crystalline RuW on an a-ZrO2 substrate was studied in ML-r2SCAN (remark: a learned potential made the glass), where its unrelaxed W_sep equals 2.9 J/m².

Within ML-HSE06, tetragonal ordered Mg0.75Cd0.25Se in P-4m2, tetragonal is found to have a clamped-ion dielectric permittivity ε(∞) of 4.6.

Within ML-HSE06, the point defect Zn_As in orthorhombic barium zinc arsenide (Ba2ZnAs2) in Ibam, orthorhombic (remark: further charges may be stable) is found to have a charge-state transition level (0/-1) referenced to the VBM of 0.9 eV.

The point defect V_Fr in rhombohedral francium lithium rhodium fluoride (Fr2LiRh3F12) in R-3m, rhombohedral was studied in ML-r2SCAN with HSE06 band edges (remark: further charges may be stable), where its charge-state transition level (0/-1) referenced to the VBM equals 1.1 eV.

Within ML-r2SCAN+U, monoclinic Li2SeVO4 in C2/m, monoclinic (at 300 K) is found to have an isotopically pure lattice thermal conductivity of 7 W/mK.

Within ML-HSE06, Ce3FeGe2 in Pnma is found to have an estimated E_gap of 0.0 eV.

A dilute Mo solute in Zr in P6/mmm was studied in ML-r2SCAN, where its solution energy referenced to the solute's elemental chemical potential equals 1.1 eV.

The (4-3-11) face of rhombohedral La3Pd4 intermetallic in R-3, rhombohedral was studied in ML-r2SCAN, where its vacuum work function equals 2.9 eV.

The neutral point defect V_Se in monoclinic magnesium protactinium selenide (Mg3Pa2Se8) in C2/m, monoclinic (Se-rich) was studied in ML-r2SCAN+rVV10, where its defect formation energy equals 2.8 eV.

Li3P(10-11) covered by NiF2(100) was studied in ML-r2SCAN+rVV10 with HSE06 band edges, where its valence band discontinuity ΔEv (positive if higher in NiF2) equals -3.4 eV.

1L-MoTe2 supported on PdTe2 was studied in ML-r2SCAN+rVV10 with HSE06 band edges (remark: this method failed a lab check), where its φBn equals 0.8 eV.

Within ML-r2SCAN, La deposited on CdS(000-1) is found to have an interface energy of -5.0 J/m².

Within ML-r2SCAN+rVV10 with HSE06 band edges, Y on In's site in Cu2InAlTe4 in I-42m (remark: further charges may be stable) is found to have a charge-state transition level (0/-1) referenced to the VBM of 1.3 eV.

Within ML-r2SCAN+rVV10, monoclinic ZnRh2SiS6 in P2_1/c, monoclinic is found to have an average electron effective mass of 1.2 m₀.

Within ML-r2SCAN with hybrid band edges, the a-La0.6Zr0.4O1.7/1L-MoS2 heterojunction (remark: a learned potential made the glass; this method failed a lab check) is found to have a conduction band offset (barrier for electrons) of 3.5 eV.

Within ML-r2SCAN, the neutral point defect V_Sr in orthorhombic strontium titanium oxide (SrTi2O5) in Cmcm, orthorhombic (Sr-rich) is found to have a defect formation energy of 9.0 eV.